Estimated by a model fitted to DFT

wurtzite AlN [P63mc], interstitial Cr next to interstitial vanadium (V, which isn't a vacancy) / estimated HSE06 (remark: shallow levels aren't counted) / ε(3+/2+) − Ev: 1.96 eV
monoclinic HfO2, Si on the O site adjacent to Si on the Hf site (Si_O–Si_Hf) / ML-estimated HSE06 (remark: shallow levels aren't counted) / ε(0/2-) − Ev: 3.58 eV
rutile GeO2 [P42/mnm], Cl in an interstitial position adjacent to Ga on the Ge site (Cl_i–Ga_Ge) / estimated HSE06 / binding energy of the complex ((Ga_Ge-Cl_i)⁰ from Ga_Ge⁻ + Cl_i⁺, positive if bound): 0.77 eV
2H-WS2 [P63/mmc], interstitial Co next to interstitial H / ML-estimated HSE06 (remark: shallow levels aren't counted) / ε(2+/0) − Ev: 0.38 eV
monoclinic Ga2O3, Ta on the Ga site adjacent to Li on the Ga site (Ta_Ga–Li_Ga) / ML-estimated HSE06 / binding energy of the complex ((Li_Ga-Ta_Ga)⁺ from Li_Ga⁻ + Ta_Ga²⁺, positive if bound): 1.33 eV
monoclinic O2Zr, In on the Zr site adjacent to C on the O site (In_Zr–C_O) / ML-HSE06 / binding energy of the complex ((C_O-In_Zr)²⁺ from C_O³⁺ + In_Zr⁻, positive if bound): 1.18 eV
wurtzite BeO, Ta–vacancy pair moving on the Be sublattice, q=-1 / ML-estimated r2SCAN / migration barrier: 2.56 eV
tetragonal O3SrTi [I4/mcm], S on the O site adjacent to In on the Sr site (S_O–In_Sr) / ML-HSE06 / binding energy of the complex ((In_Sr-S_O)³⁺ from In_Sr⁺ + S_O²⁺, positive if bound): 0.36 eV
3C-CSi, S–vacancy pair moving on the Si sublattice, q=+2 / ML-HSE06 / migration barrier: 6.64 eV
beta-N4Si3 [P63/m], silicon–nitrogen divacancy (V_Si–V_N) / ML-HSE06 (remark: shallow levels aren't counted) / ε(-/2-) − Ev: 2.52 eV
α-Ge, Te-vacancy complex (V_Ge–Te_Ge) / estimated HSE06 (remark: shallow levels aren't counted) / ε(0/-) − Ev: 0.23 eV
bixbyite In2O3 [Ia-3], Hf on In's site next to Sc on In's site / estimated HSE06 / binding energy of the complex ((Hf_In-Sc_In)²⁺ from Hf_In⁺ + Sc_In⁺, positive if bound): -0.15 eV
ZrSiO4 [I41/amd], Pt migration by the interstitial mechanism, zircon-type, charge 0 / ML-r2SCAN / migration barrier: 0.58 eV
zinc-blende ZnS [F-43m], K on Zn's site next to Si on Zn's site / surrogate HSE06 / binding energy of the complex ((K_Zn-Si_Zn)⁻ from K_Zn⁻ + Si_Zn⁰, positive if bound): 0.45 eV
GaP [F-43m], La migration by the vacancy mechanism, zinc-blende, on Ga's site, paired with a vacancy of Ga, charge -3 / ML-estimated r2SCAN / migration barrier: 2.49 eV
ordered Hf0.5Zr0.5O2 [Pc], Re on the Hf site adjacent to C on the Hf site (Re_Hf–C_Hf), long-range-ordered alloy / ML-predicted HSE06 / binding energy of the complex ((C_Hf-Re_Hf)³⁺ from C_Hf⁰ + Re_Hf³⁺, positive if bound): 1.17 eV